Crystal  Symmetry  Method  Result
Na2VOF4  C2/c  ML-r²SCAN+U shifted to the HSE06 gap  Abbe number 50.8
NiCuGa4  I4/mcm  ML-r2SCAN  cohesive energy 3.46 eV/atom
Ba4Mg2PdPt3  Immm  ML-r2SCAN  reflectance (dip in reflectance) 36.9 %
K2Hf3Zr3O13  I-4m2  ML-HSE06  reflectance below the gap 0.097
Cr6Ti2O  C2/m  ML-r2SCAN  log moment slope with log volume 2.27
Hf2Rh3Ti3  Pmmm  ML-r2SCAN  absorption of a small sphere in water (700 to 1350 nm) 4.32 μm²/μm³
Ca2GaAlO5  Imma  ML-r2SCAN  density 4.14 g/cm³
C22H16NiN10O6  P-1  ML-r²SCAN+rVV10  hole density of states mass 7.0 m_e
ZrRh4Si2  P-1  ML-r2SCAN  Debye temperature 400 K
vanadium(III) bromide (VBr3)  P6_3/mcm  ML-r²SCAN+U+rVV10 shifted to the HSE06 gap  refractive index at 589 nm 2.19
P-6m2 WC(10-10) on Fdd2 Ba3P4(010)  -  ML-r²SCAN+rVV10  interface dipole 2.59 eV
CaZnPBr  R3m  ML-r²SCAN+rVV10  volume 24.4 Å³/atom